Estimates, from a fitted model

# ML-estimated bandgap [eV]; ML-estimated zero-frequency dielectric constant; ML-estimated bulk modulus [GPa]; ML-estimated volume per atom [Å³]
La2Zr2O5S1.8Se0.2, 2.94 24.9 121 17.28
Ag0.94Cu0.06AuBr4, 1.20 9.1 18.0 28.6
Bi0.012Pb0.388Ca0.3Sr0.3MoO4, 3.44 14.4 74 14.24
Ca0.7Cd1.3NF, 2.72 16.7 95 14.82
Ag6Yb5O4S7, 1.75 19.3 84 17.59
BeSiP2 [I-42d], 2.05 10.1 105 16.52
monoclinic Sb3O4F [P2/c], 3.29 13.9 31.1 16.68
Tl0.9Al0.64Sn0.36Se2, 1.63 23.2 24.0 27.9
Zn3Mn2Zr3Gd6O20, 3.54 23.5 154 12.65
rhombohedral AgSmO2 [R-3m], 3.46 10.7 107 17.62
Cs4Se14S3, 1.99 8.9 11.4 33.4
tetragonal TiBaN2 [P4/nmm], 1.60 26.0 103 16.11
ZnTe3Se6, 1.14 35.7 27.5 27.8
Bi9S5.1Se0.9O7.5, 1.29 127 55 19.61
RbCdCI0.1O3Cl0.9, 4.66 9.0 45.6 17.63
Rb2Li2Si4MnS11, 3.00 7.7 27.1 23.4
W0.5Te0.5Se2, 0.82 18.5 29.4 25.3
Sr3As3ClO10, 4.87 9.2 73 15.40
Sr2NiSe0.6S0.4O6, 3.91 11.5 114 12.47
Ni0.7Ag0.3S2, 0.45 13.3 75 16.75
GaAs0.74Sb0.26, 0.91 14.1 68 24.1
Cu3NbS3.99Se0.01, 2.59 6.1 43.0 20.3
GaSb0.98P0.02, 0.69 15.8 57 28.3
RbCuHf0.01Zr0.99Se3, 0.90 44.5 36.9 25.0
NiBF5, 5.41 4.23 26.8 11.55
Sr0.92Ba0.08Te, 3.48 9.9 36.6 37.1
Co2RbSbO6, 1.88 9.0 65 14.43
SnZnNa2S4, 2.59 8.3 30.1 24.4
LiMg0.95C0.05BN2, 4.35 7.9 77 11.56
YKSe2, 3.27 10.7 39.5 28.6
Ag3EuI6, 1.71 8.6 18.3 35.9
Ta0.4Nb0.6Cu3Se4, 2.17 7.1 38.8 22.2